crystal  symmetry  system  theory  work function [eV]
RhGaZn2Sb2  #122  (102) surface plane  ML-r2SCAN+rVV10  4.5
Sc4ZnAg3  #47  (011) surface plane  ML-r²SCAN  3.3
Ba4Hf6PdN5  #176  (0001) surface plane  ML-r2SCAN+rVV10  2.8
TaMoTe2S2  P2/c  (100) surface  ML-r²SCAN  5.0
Ca2MgScS4  #10  (001) surface plane  ML-r²SCAN  2.9
Hf2Sc4Zn6Ag3  #71  (011) surface plane  ML-r²SCAN  3.7
Sb3TaCr4  #123  (104) surface plane  ML-r²SCAN  4.4
BaZr6Mn2Al4Fe4As4  #6  (010) surface plane  ML-r²SCAN  3.3
Sb3Sn2N  #213  (110) surface plane  ML-r2SCAN+rVV10  4.4
Ta2Co10Sn14Ir3  Cmmm  (010) surface  ML-r²SCAN  4.5
RuCo2  #71  (031) surface plane  ML-r²SCAN  4.9
Ca3CdSi  #221  (111) surface plane  ML-r²SCAN  3.1
KNbGa2  #11  (001) surface plane  ML-r²SCAN  2.1
Ba5Pt2In  #140  (310) surface plane  ML-r²SCAN  2.4
La2AgSe  Cmcm  (001) surface  ML-r²SCAN  2.8
Y10Ge3Sb3  #189  (10-10) surface plane  ML-r²SCAN  3.9
Ti2AgBe2  #127  (211) surface plane  ML-r²SCAN  4.1
Nb3Co2Zn  #213  (211) surface plane  ML-r2SCAN+rVV10  4.1
Ir3Sn  #223  (110) surface plane  ML-PBEsol  4.8
Ge4P3  #166  (0001) surface plane  ML-r²SCAN  4.9
Ti2AgAu  #51  (011) surface plane  ML-r²SCAN  3.8
La4Sc  #139  (001) surface plane  ML-r²SCAN  2.8
Co2CuAl  #123  (102) surface plane  ML-r²SCAN  4.8
Hf6RuIn2  #189  (0001) surface plane  ML-r²SCAN  3.5